Estimates, from a fitted model

Columns: ML-estimated forbidden gap [eV]; ML-estimated formation enthalpy per atom [eV/atom]; ML-estimated coefficient of linear thermal expansion [×10⁻⁶ K⁻¹]; ML-estimated relative permittivity
RbTb<sub>2</sub>Cu<sub>0.97</sub>Ag<sub>0.03</sub>Se<sub>4</sub>, 1.59, -1.70, 15.2, 13.0
Li<sub>0.95</sub>Cu<sub>0.05</sub>GdS<sub>2</sub>, 2.80, -2.03, 16.5, 18.2
Si<sub>0.6</sub>Ge<sub>0.4</sub>O<sub>2</sub>, 7.09, -2.69, 9.9, 5.2
Cs2AgBiBr1.6I4.4, 1.99, -1.04, 26.9, 12.7
Ba3S2WO9, 3.56, -2.54, 15.4, 10.7
BiOBr<sub>0.78</sub>I<sub>0.22</sub>, 2.06, -1.14, 21.4, 41.1
potassium titanium arsenide (K8TiAs4), 0.85, -0.64, 31.6, 10.3
Ni<sub>0.98</sub>Fe<sub>0.02</sub>O, 3.73, -1.26, 11.0, 12.5
LiGa0.67In0.33Te2, 1.82, -0.70, 10.4, 9.6
PbTe<sub>0.8</sub>Se<sub>0.2</sub>, 0.24, -0.38, 20.6, 370
Bi<sub>3</sub>Ag<sub>5</sub>Ga<sub>10</sub>Se<sub>6</sub>S<sub>16</sub>, 1.80, -0.62, 8.6, 16.2
InAgSe<sub>4</sub>Si, 2.17, -0.53, 8.8, 10.1
InP0.84Sb0.16, 0.97, -0.30, 4.6, 13.8
Ni<sub>3</sub>Ta<sub>2</sub>O<sub>8</sub>, 3.32, -2.24, 8.6, 14.3
BaAg<sub>0.06</sub>Au<sub>1.94</sub>S<sub>2</sub>, 2.45, -0.99, 13.0, 12.8
Hf<sub>0.96</sub>Co<sub>0.01</sub>W<sub>0.0003</sub>Mo<sub>0.0297</sub>O<sub>2</sub>, 4.55, -3.76, 6.4, 20.5
CuC<sub>2</sub>N<sub>2</sub>, 3.88, 0.38, 13.6, 4.10
AsHgS<sub>3</sub> [C2/m, No. 12], 2.16, -0.18, 16.7, 23.2
Be0.07Zn0.93O, 3.44, -1.88, 5.2, 8.3
BiNaSO [P4/nmm, No. 129], 1.45, -1.15, 19.7, 46.4
BaNdAsO [P4/nmm, No. 129], 1.32, -2.39, 12.9, 22.8
Ge0.4Sn0.6S, 1.32, -0.47, 13.6, 25.3
CdBa<sub>3</sub>Br<sub>8</sub>, 4.96, -2.21, 27.2, 9.5
Yb<sub>5</sub>Mn<sub>1.75</sub>Co<sub>0.25</sub>O<sub>12</sub>, 2.44, -3.12, 8.5, 17.2
NbRbSe<sub>3</sub>, 0.76, -1.07, 25.3, 20.8
Al<sub>2</sub>S<sub>4</sub>Sr [Pnma, No. 62], 4.84, -1.74, 12.4, 8.8
Sr<sub>2.25</sub>Ba<sub>0.75</sub>V<sub>2</sub>S<sub>8</sub>, 1.65, -1.60, 15.3, 14.0
GdSbO4, 4.31, -2.66, 6.9, 13.4
ZnScRbSe<sub>3</sub>, 2.04, -1.52, 19.7, 13.8
P<sub>0.05</sub>As<sub>0.95</sub>I<sub>3</sub> [R-3, No. 148], 2.36, -0.13, 33.2, 10.1
Ba<sub>0.95</sub>Hg<sub>0.05</sub>Se, 3.21, -2.23, 14.4, 11.9
SnAl<sub>2</sub>S<sub>4</sub>, 2.68, -1.07, 12.7, 19.8